Crystal  Symmetry  Case  Theory  Surface formation energy [J/m^2]
Ga₃NiZr₃  C2/m, no. 12  (11-1) surface plane  ML-r²SCAN  1.80
Nb₈Rb₇O₂₄  Pm-3m, no. 221  (100) surface plane  ML-r²SCAN  0.71